# Estimates from a network trained on simulations for known or invented materials

Within ML-DFT-r2SCAN, cubic ZrRuPo in No. 216 is found to have a highest thickness coupling coefficient k_t² of 1.33 %.